Compound  Symmetry  Case  Theory  Remark  Result
amorphous As62La38 oxide  -  -  ML-r²SCAN  a learned potential made the glass  predicted bandgap energy with band tails included 3.71 eV
Ba₄Zn₂Si₃GeO₁₄  R3, No. 146  -  ML-r²SCAN  without LO-TO splitting  maximum zone-center phonon frequency (no LO-TO splitting) 982 cm⁻¹
monolayer ZrS2 on NbC(100)  -  -  ML-r2SCAN+rVV10  -  W_ad (unrelaxed) 1.06 J/m2
Zn₃CoGa₈O₁₆  P4̄m2, No. 115  -  ML-r2SCAN+U  -  average electron effective mass 0.274 m₀
monolayer Bi2Se3 on NbN(100)  -  -  ML-r2SCAN+rVV10  -  W_ad (unrelaxed) 1.55 J/m2
Mn2Co2NiPtW2  Amm2  -  ML-r²SCAN  -  predicted energy band gap 0.00 eV
hexagonal C(0001) grown on orthorhombic Rh₂O₃(010)  -  -  ML-r2SCAN+rVV10  this method failed a lab check  work of interfacial separation 0.48 J/m2
TiSb on ZnSe(110)  -  -  ML-r2SCAN with HSE06 band edges  this method failed a lab check  n-type Schottky barrier 0.70 eV
La3HfV6Se14  P21  -  ML-HSE06  -  predicted energy band gap 0.88 eV
bilayer HgCdPBr  -  -  ML-r2SCAN+rVV10  this method failed a lab check  interlayer separation energy 0.361 J/m2
CsCl-type NdCd(110)/monoclinic Al₂O₃(100) interface  -  -  ML-r2SCAN+rVV10 with HSE06 band edges  this method failed a lab check; 4f levels left out  n-type Schottky barrier 1.43 eV
amorphous Si₀.₄₈Nb₀.₃₁Zr₀.₂₁O₂.₁₆  -  -  ML-r2SCAN with HSE06's shift  a learned potential made the glass; this method failed a lab check  predicted optical band gap E_g from the Tauc plot 4.66 eV
NaMnAs  P4/nmm, No. 129  at 300 K  ML-r²SCAN  -  isotopically pure lattice thermal conductivity 4.5 W m⁻¹ K⁻¹
Tc in Cu at 700 K  -  -  ML-r²SCAN  -  Gibbs free energy of grain boundary segregation -0.30 eV
ZnAl₂P₂S  Pmn2₁, No. 31  -  ML-r2SCAN+rVV10  -  isotopically pure average lattice thermal conductivity at room temperature (r2SCAN, BTE) 20.1 W m⁻¹ K⁻¹
SiSn₃Ge₁₂O₂₆  P1̄, No. 2  -  ML-r²SCAN  -  static k value 10.5